Surrogate-model predictions

[ML-r²SCAN+rVV10] Pnma TiSi(001) on Cmcm YSi(010): work of separation = 1.83 J/m²
[ML-r²SCAN+rVV10] Ti6O(0001) covered by CuSe2(101): work of separation = 4.16 J/m²
[ML-r²SCAN+rVV10] Pm-3m YPt3(100) on Fm-3m NaBr(110) (remark: this method failed a lab check: work of separation): work of separation = 0.72 J/m²
[ML-r²SCAN+rVV10] Ti3AlC2(0001) covered by Zr3Si(110): work of separation = 3.68 J/m²
[ML-r²SCAN+rVV10] Pd(001)/thortveitite-type Sc2Si2O7(110) interface (remark: this method failed a lab check: a work of adhesion's change between two substrates): work of separation = 0.98 J/m²
[ML-r²SCAN+rVV10] P63/mmc Ta4AlC3(0001) on Fm-3m LaMg3(100): work of separation = 2.48 J/m²
[ML-r²SCAN+rVV10] MnSb(10-10) covered by CoS2(100): work of separation = 1.41 J/m²
[ML-r²SCAN+rVV10] bcc W(110) covered by Mg(10-10): work of separation = 2.92 J/m²
[ML-r²SCAN+rVV10] hexagonal GaN(11-20) covered by YAg(110) (remark: this method failed a lab check: work of separation): work of separation = 2.12 J/m²
[ML-r²SCAN+rVV10] ThIr5(10-10) covered by Ru4Si3(010): work of separation = 4.21 J/m²
[ML-r²SCAN+rVV10] ScAl3(100) covered by Ir2P(110): work of separation = 4.18 J/m²
[ML-r²SCAN+rVV10] cubic C(111) covered by PtIn2(111) (remark: this method failed a lab check: work of separation): work of separation = 2.37 J/m²
[ML-r²SCAN+rVV10] LuPd(111) covered by HoRh(110): work of separation = 2.6 J/m²
[ML-r²SCAN+rVV10] Im-3m K(111) on P4/mmm CoPt(100): work of separation = 1.84 J/m²
[ML-r²SCAN+rVV10] tetragonal PbTiO3(210) covered by Re(10-10) (remark: this method failed a lab check: work of separation): work of separation = 2.27 J/m²
[ML-r²SCAN+rVV10] Li(110)/ZrO2(110) (polar orthorhombic hafnia type) interface (remark: this method failed a lab check: a work of adhesion's change between two substrates): work of separation = 1.53 J/m²
[ML-r²SCAN+rVV10] PrN(100) covered by ZrS(001) (remark: this method failed a lab check: work of separation): work of separation = 1.5 J/m²
[ML-r²SCAN+rVV10] Mo5Si3(110) covered by Ti3InN(110): work of separation = 4.17 J/m²
[ML-r²SCAN+rVV10] Im-3m Nb(100) on I4/mmm Gd2BiO2(103): work of separation = 2.73 J/m²
[ML-r²SCAN+rVV10] Ge2ON2(110) covered by MgGeN2(010): work of separation = 3.56 J/m²
[ML-r²SCAN+rVV10] rhombohedral GeTe(11-20) covered by Bi2Te2S(0001): work of separation = 0.31 J/m²
[ML-r²SCAN+rVV10] TbHg(111) covered by Li(100): work of separation = 1.52 J/m²
[ML-r²SCAN+rVV10] LaPt2(111) covered by VN(100): work of separation = 2.09 J/m²
[ML-r²SCAN+rVV10] Cu2CdSiTe4(001) covered by CaCl2(110): work of separation = 0.31 J/m²
[ML-r²SCAN+rVV10] Y4C5(010) covered by LuS(100): work of separation = 2.5 J/m²
[ML-r²SCAN+rVV10] In(101) covered by TiTe2(0001): work of separation = 0.56 J/m²
[ML-r²SCAN+rVV10] Tb(0001) covered by CuAl2(110): work of separation = 3.08 J/m²
[ML-r²SCAN+rVV10] Cu(110) covered by CuAu3(100): work of separation = 3.22 J/m²
[ML-r²SCAN+rVV10] YPtSb(110) covered by YbIn(111) (remark: this method failed a lab check: work of separation): work of separation = 1.92 J/m²
[ML-r²SCAN+rVV10] Ag(111)/C-terminated antiperovskite-type Ti3AlC(001) interface (remark: this method has passed no lab check, and failed one on pairs that react): work of separation = 2.06 J/m²
[ML-r²SCAN+rVV10] GaSe(0001) (P63/mmc) covered by Ta(100) (remark: this method failed a lab check: work of separation): work of separation = 2.05 J/m²
[ML-r²SCAN+rVV10] Cu(100) covered by LaH2(111): work of separation = 1.96 J/m²